# Estimates from a network trained on simulations for possibly hypothetical materials

ML-r2SCAN+rVV10 run on Ba5CdI4 (I4/m) finished: reflectance at 450 nm = 16.8 %
ML-r2SCAN run on Zr3MoCu2 (P4mm) finished: reflectance at 450 nm = 55.3 %
ML-r2SCAN+rVV10 run on Sn2Sb2Te5 (C2/m) finished: reflectance at 450 nm = 68.7 %
ML-r2SCAN+rVV10 run on Bi3O2S2 (C2/m) finished: reflectance at 450 nm = 35.8 %
ML-r2SCAN run on Fe3Ga3Ge2 (P-1) finished: reflectance at 450 nm = 52.3 %
ML-r2SCAN run on Gd3Si2Ge4P6 (I4/mmm) finished: reflectance at 450 nm = 46.4 %
ML-r2SCAN run on Mg2MnPt9 (P4/mmm) finished: reflectance at 450 nm = 64.0 %
ML-r2SCAN run on YLiMgCo (P4mm) finished: reflectance at 450 nm = 54.8 %
ML-r2SCAN run on NiRhZnIn (Pmmm) finished: reflectance at 450 nm = 45.6 %
ML-r2SCAN run on Ca2Pd4CuGa3 (P-4m2) finished: reflectance at 450 nm = 54.2 %
ML-r2SCAN run on Mn2Pt (P4/mmm) finished: reflectance at 450 nm = 55.8 %
ML-r2SCAN run on SrMgAl2Sn (Imm2) finished: reflectance at 450 nm = 58.8 %
ML-r2SCAN run on Al6NiBi4Pd9 (C2/m) finished: reflectance at 450 nm = 56.5 %
ML-r2SCAN run on Ca2Pd6SnSi (C2/m) finished: reflectance at 450 nm = 53.6 %
ML-r2SCAN run on Hf2NiGe2 (C2/m) finished: reflectance at 450 nm = 45.6 %
ML-r2SCAN run on Ga14CN (P-62m) finished: reflectance at 450 nm = 76.9 %
ML-r2SCAN run on Y5VAg2Mo4Rh2 (P-6m2) finished: reflectance at 450 nm = 54.6 %
ML-r2SCAN run on Zr3Rh2Ge3 (I4/mmm) finished: reflectance at 450 nm = 47.9 %
ML-r2SCAN run on Cu2VIn (P4/mmm) finished: reflectance at 450 nm = 55.0 %
ML-r2SCAN run on DyCoSn (Pnma) finished: reflectance at 450 nm = 43.1 %
ML-r2SCAN run on Co5PdGa6 (Cmmm) finished: reflectance at 450 nm = 41.5 %
ML-r2SCAN run on Lu5Si3C (P63/mcm) finished: reflectance at 450 nm = 46.0 %
ML-r2SCAN run on Hf3In (Pm-3m) finished: reflectance at 450 nm = 54.6 %
ML-r2SCAN run on LaMg2AgRh7 (C2/m) finished: reflectance at 450 nm = 59.9 %
ML-r2SCAN run on Ba2Ag2Ge3 (Cmcm) finished: reflectance at 450 nm = 44.8 %
ML-r2SCAN+rVV10 run on Tm2V6Si3Te4Se15 (I4/mmm) finished: reflectance at 450 nm = 34.6 %
ML-r2SCAN run on YAuPd6 (P4/mmm) finished: reflectance at 450 nm = 52.3 %
ML-r2SCAN run on Zr4YMg5 (C222) finished: reflectance at 450 nm = 57.3 %
ML-r2SCAN run on Ti2CuPN (P21/m) finished: reflectance at 450 nm = 46.8 %
ML-r2SCAN run on In4RhSi (I422) finished: reflectance at 450 nm = 62.9 %
ML-r2SCAN run on LuSn3 (Pmmn) finished: reflectance at 450 nm = 66.5 %
ML-r2SCAN+rVV10 run on La3Tb3ScU2 (P63/mcm) finished: reflectance at 450 nm = 63.2 %